{"formula": "RbCrSb2Se2S5", "sg": "C2, monoclinic", "xc": "ML-r2SCAN+rVV10", "hole eff. mass [m_e]": 2.7}
{"formula": "Sr2IrPt3Sb4", "sg": "P-4m2, tetragonal", "xc": "ML-HSE06", "estimated band-gap energy [eV]": 0.0}